Output of a DFT surrogate (not simulated directly):

Cu4 Li2 S9 Si3 [C2] was studied in ML-DFT (r2SCAN), where its shear modulus of elasticity equals 31.6 GPa.
Within ML-DFT (r2SCAN), Ba3 Be2 O5 [P3m1] is found to have a shear modulus of elasticity of 28.3 GPa.